Ge3I4Br2 in Fdd2, No. 43
functional: ML-r²SCAN+rVV10
CBM effective mass: 0.48 m_e

GeAs2O5 in Pbcn, No. 60
functional: ML-r²SCAN, without spin-orbit coupling, over all directions
CBM effective mass: 0.59 m_e

RbCsSeO3 in P-3m1, No. 164
functional: ML-r²SCAN
CBM effective mass: 1.67 m_e

Fr3IrCl6·4H2O in Immm, No. 71
functional: ML-r²SCAN+U
CBM effective mass: 1.66 m_e

BaBAsS4 in Pnma, No. 62
functional: ML-r²SCAN+rVV10
CBM effective mass: 0.88 m_e

Tb2GeI2 in R-3m, No. 166
functional: ML-r²SCAN, without spin-orbit coupling
CBM effective mass: 0.35 m_e

ReTh2LaLi6N8 in P31m, No. 157
functional: ML-r²SCAN
CBM effective mass: 1.74 m_e

InPdPSe5 in C2/m
functional: ML-r²SCAN+rVV10
CBM effective mass: 0.52 m_e

InGaUCl6 in P-31c
functional: ML-r²SCAN+U+rVV10
CBM effective mass: 26.7 m_e

ZrRaF6 in Fm-3m, No. 225
functional: ML-r²SCAN
CBM effective mass: 2.28 m_e

TiO(SO4)·H2O in P212121, No. 19
functional: ML-r²SCAN
CBM effective mass: 4.7 m_e

K2NiF6 in R-3m
functional: ML-r²SCAN
CBM effective mass: 5.5 m_e

AuPt2ZrHfYSb4 in I212121, No. 24
functional: ML-r²SCAN
CBM effective mass: 0.48 m_e

PbMg2F8 in I-4, No. 82
functional: ML-r²SCAN+U
CBM effective mass: 0.84 m_e

S16H12CdO5 in P2/c, No. 13
functional: ML-r²SCAN+rVV10
CBM effective mass: 3.6 m_e

WInN3 in R-3m, No. 166
functional: ML-r²SCAN
CBM effective mass: 0.77 m_e